Machine-learning estimates, not calculations

crystal & method & remark & result \\
\hline
P63/mmc AgCoO2(10-10) on Fm-3m PbS(110) & ML-predicted r2SCAN+rVV10 & - & ideal work of separation (W_sep) 0.82 J m⁻² \\
hexagonal copper(II) sulfide (0001)/hexagonal dihafnium sulfide (0001) interface & ML-predicted r2SCAN+rVV10 & - & ideal work of separation (W_sep) 5.17 J m⁻² \\
tetragonal FeNi(101)/orthorhombic osmium diphosphide (001) interface & ML-predicted r2SCAN+rVV10 & this method failed a lab check: work of separation & ideal work of separation (W_sep) 3.51 J m⁻² \\
Im-3m K(111) on C2/m CoGe(100) & ML-predicted r2SCAN+rVV10 & - & ideal work of separation (W_sep) 1.31 J m⁻² \\
orthorhombic Nb2B3(010)/tetragonal Hf3Ge2(100) interface & ML-predicted r2SCAN+rVV10 & - & ideal work of separation (W_sep) 4.01 J m⁻² \\
orthorhombic palladium monosilicide (011)/wurtzite-derived Mg2PN3(100) interface & ML-predicted r2SCAN+rVV10 & this method failed a lab check: work of separation & ideal work of separation (W_sep) 1.64 J m⁻² \\
cubic LuRh2(110)/trigonal Zr5Te6(11-20) interface & ML-predicted r2SCAN+rVV10 & - & ideal work of separation (W_sep) 2.95 J m⁻² \\
cubic TiW(100) [bcc (100)]/orthorhombic BaAu2P4(001) interface & ML-predicted r2SCAN+rVV10 & this method failed a lab check: work of separation & ideal work of separation (W_sep) 4.26 J m⁻² \\
lithium(110) bonded to tantalum disilicide (0001) (C40 type) & ML-predicted r2SCAN+rVV10 & this method has passed no lab check, and failed one on pairs that react & separation work 2.12 J m⁻² \\
Pm-3m NbIr3(100) on Pm-3m CuAu3(110) & ML-predicted r2SCAN+rVV10 & - & ideal work of separation (W_sep) 3.7 J m⁻² \\
rhombohedral B13C2(0001)/B2 NdCd(111) interface & ML-predicted r2SCAN+rVV10 & - & ideal work of separation (W_sep) 4.09 J m⁻² \\
rutile-type iridium oxide (110)/trigonal SrMg2As2(0001) interface & ML-predicted r2SCAN+rVV10 & this method failed a lab check: work of separation & ideal work of separation (W_sep) 1.97 J m⁻² \\
cubic LuPd(100)/rhombohedral molybdenum diboride (10-14) interface & ML-predicted r2SCAN+rVV10 & - & ideal work of separation (W_sep) 3.4 J m⁻² \\
orthorhombic AuSn4(010)/B1 sodium iodide (110) interface & ML-predicted r2SCAN+rVV10 & this method failed a lab check: work of separation & ideal work of separation (W_sep) 0.29 J m⁻² \\
trigonal tellurium(10-10)/rhombohedral RbLuO2(0001) interface & ML-predicted r2SCAN+rVV10 & - & ideal work of separation (W_sep) 0.44 J m⁻² \\
cubic cobalt aluminide (110)/orthorhombic Pd3Te2(010) interface & ML-predicted r2SCAN+rVV10 & - & ideal work of separation (W_sep) 2.6 J m⁻² \\
B2 thallium chloride (100)/cubic lead sulfide (100) interface & ML-predicted r2SCAN+rVV10 & - & ideal work of separation (W_sep) 0.27 J m⁻² \\
I41/amd Mo2N(001) on P3121 BeF2(01-11) & ML-predicted r2SCAN+rVV10 & this method failed a lab check: work of separation & ideal work of separation (W_sep) 0.93 J m⁻² \\
Sb(0001) on B-ended NbB2(0001) (aluminium diboride structure) & ML-predicted r2SCAN+rVV10 & this method has passed no lab check, and failed one on pairs that react & separation work 0.91 J m⁻² \\
hexagonal zirconium(0001)/tetragonal bismuth oxyselenide (112) interface & ML-predicted r2SCAN+rVV10 & this method failed a lab check: work of separation & ideal work of separation (W_sep) 4.31 J m⁻² \\
NaCl-type neodymium monotelluride (100)/tetragonal Nb3Si(100) interface & ML-predicted r2SCAN+rVV10 & - & ideal work of separation (W_sep) 1.99 J m⁻² \\
tetragonal strontium disulfide (001)/P-AuBr(001) interface & ML-predicted r2SCAN+rVV10 & - & ideal work of separation (W_sep) 0.26 J m⁻² \\
α-Co2Si(001)/orthorhombic hafnium disilicide (001) interface & ML-predicted r2SCAN+rVV10 & - & ideal work of separation (W_sep) 3.74 J m⁻² \\
C15 PrPt2(110)/tetragonal CoPt(001) interface & ML-predicted r2SCAN+rVV10 & - & ideal work of separation (W_sep) 4.09 J m⁻² \\
trigonal praseodymium oxyselenide (0001)/cubic gallium arsenide (111)A interface & ML-predicted r2SCAN+rVV10 & - & ideal work of separation (W_sep) 1.27 J m⁻² \\
face-centered cubic rhodium(110)/B1 sodium iodide (100) interface & ML-predicted r2SCAN+rVV10 & this method failed a lab check: work of separation & ideal work of separation (W_sep) 0.86 J m⁻² \\
Pm-3m LaPd3(110) on Fm-3m LiBr(100) & ML-predicted r2SCAN+rVV10 & this method failed a lab check: work of separation & ideal work of separation (W_sep) 0.65 J m⁻² \\
P63/mmc Ti(0001) on Im-3m Ta(100) & ML-predicted r2SCAN+rVV10 & - & ideal work of separation (W_sep) 4.39 J m⁻² \\
hexagonal tungsten carbide (10-10)/cubic Nb3Pt(110) interface & ML-predicted r2SCAN+rVV10 & - & ideal work of separation (W_sep) 5.51 J m⁻² \\
Al(001) on KBr(110) (rock salt structure) & ML-predicted r2SCAN+rVV10 & this method failed a lab check: a work of adhesion's change between two substrates & separation work 0.28 J m⁻² \\
hexagonal copper aluminum oxide (11-20)/trigonal germanium dioxide (10-10) interface & ML-predicted r2SCAN+rVV10 & - & ideal work of separation (W_sep) 2.21 J m⁻² \\
P6/mmm NbAu2(10-10) on P-3m1 ZrS2(0001) & ML-predicted r2SCAN+rVV10 & this method failed a lab check: work of separation & ideal work of separation (W_sep) 1.96 J m⁻² \\